Surrogate-model predictions

cubic SrF$_{2}$ (110)/tetragonal PbTiO$_{3}$ (210) by estimated r2SCAN+rVV10 => work of separation 1 J/m²
tetragonal FePt (001)/rhombohedral La$_{4}$Ti$_{3}$O$_{12}$ (01-12) by estimated r2SCAN+rVV10 (remark: this method failed a lab check: work of separation) => work of separation 1.4 J/m²
P6/mmm SrPd5(0001) on Fm-3m Co2MnGe(111) by estimated r2SCAN+rVV10 => work of separation 4 J/m²
Si-ended CoSi (111) covered by Cu (111) by estimated r2SCAN+rVV10 (remark: this method has passed no lab check, and failed one on pairs that react) => work of separation 3.2 J/m²
ε-TaN-type TaN (11−20) covered by Ag (001) by estimated r2SCAN+rVV10 (remark: this method has passed no lab check, and failed one on pairs that react) => work of separation 1.3 J/m²
cubic Ge (110)/tetragonal GeO$_{2}$ (101) by estimated r2SCAN+rVV10 => work of separation 1.5 J/m²
Pm-3m PrMg(100) on P42/mnm MnO2(100) by estimated r2SCAN+rVV10 (remark: this method failed a lab check: work of separation) => work of separation 4.5 J/m²
cubic FeNi$_{3}$ (111)/trigonal CaMg$_{2}$Bi$_{2}$ (0001) by estimated r2SCAN+rVV10 (remark: this method failed a lab check: work of separation) => work of separation 1.8 J/m²
F-43m CdTe(100) on Amm2 BaTiO3(100) by estimated r2SCAN+rVV10 => work of separation 0.6 J/m²
orthorhombic SrNbO$_{3}$ (100)/monoclinic Nb$_{2}$Se$_{3}$ (10-1) by estimated r2SCAN+rVV10 => work of separation 1.3 J/m²
4H SiC(0001)A on R-3 CrCl3(0001) by estimated r2SCAN+rVV10 => work of separation 0.4 J/m²
cubic YPt$_{3}$ (100)/tetragonal ZnF$_{2}$ (100) by estimated r2SCAN+rVV10 (remark: this method failed a lab check: work of separation) => work of separation 1.4 J/m²
orthorhombic TiSi (110)/rhombohedral MgTiO$_{3}$ (10-14) by estimated r2SCAN+rVV10 (remark: this method failed a lab check: work of separation) => work of separation 1.7 J/m²
cubic PrMg$_{2}$ (110)/cubic YNi$_{2}$ (110) by estimated r2SCAN+rVV10 => work of separation 2.9 J/m²
cubic Pt (110)/monoclinic SrGa$_{4}$O$_{7}$ (001) by estimated r2SCAN+rVV10 (remark: this method failed a lab check: work of separation) => work of separation 2 J/m²
ZnTiO$_{3}$ (10−14) covered by Cu$_{3}$Au (111) by estimated r2SCAN+rVV10 (remark: this method failed a lab check: a work of adhesion's change between two substrates) => work of separation 0.9 J/m²